Neural-network predictions for known or invented materials:

orthorhombic RbTlO2(100) surface (space group Fdd2), from the bulk band edges
functional: ML-DFT-r2SCAN
IP: 4.81 eV

K2TiF6 (space group Fm-3m), (331) surface, from the bulk band edges
functional: ML-DFT-HSE06
IP: 10.48 eV

cubic bismuth stannate (Bi2Sn2O7) (space group Fd-3m), (100) surface plane, from the bulk band edges
functional: ML-DFT-HSE06
IP: 6.08 eV

rhombohedral Cs2RbAs(CN)6(01-12) surface (space group R3m), from the bulk band edges
functional: ML-DFT-r2SCAN
IP: 6.25 eV

orthorhombic YU4Bi3O18(010) surface (space group Pbcn), from the bulk band edges
functional: ML-DFT-HSE06
IP: 7.04 eV

monoclinic chromium tantalate (CrTaO4) (space group C2/m), (001) surface plane, from the bulk band edges
functional: ML-r²SCAN+U
IP: 6.22 eV

Cs4RbKBi2 (space group P-6m2), (11-20) surface, from the bulk band edges
functional: ML-r²SCAN+rVV10
IP: 1.94 eV

C10H8O6Pb (space group C2/c), (010) surface, from the bulk band edges
functional: ML-DFT-HSE06
IP: 6.50 eV

monoclinic AgBiGe2Se6(001) surface (space group C2/c), from the bulk band edges
functional: ML-DFT-HSE06
IP: 5.77 eV

monoclinic Mn3ZrS5(20-1) surface (space group Cm), from the bulk band edges
functional: ML-r²SCAN+rVV10
IP: 5.27 eV

monoclinic Li2CoPbS4(010) surface (space group Pc), from the bulk band edges
functional: ML-DFT-r2SCAN
IP: 5.76 eV

SrPbTi2O6 (space group P4/mmm), (103) surface, from the bulk band edges
functional: ML-r²SCAN+rVV10
IP: 5.86 eV

cubic Ba2LuAsO6(110) surface (space group Fm-3m), from the bulk band edges
functional: ML-DFT-HSE06
IP: 7.03 eV

tetragonal tin dioxide (SnO2) (space group P4_2/mnm), (100) surface plane, from the bulk band edges
functional: ML-DFT-HSE06
IP: 9.37 eV

Na2TiN2 (space group C2/c), (100) surface, from the bulk band edges
functional: ML-DFT-r2SCAN
IP: 2.54 eV

CrOBr (space group Pmmn), (001) surface, from the bulk band edges
functional: ML-r²SCAN+U+rVV10
IP: 6.41 eV